Predictions of a model fitted to DFT for known or invented materials (not simulated directly)

| crystal | functional | remark | unrelaxed work of separation [J m⁻²] |
|---|---|---|---|
| Mo3Cr gate electrode on a-Al2O3 | ML-r2SCAN meta-GGA | a learned potential made the glass | 2.34 |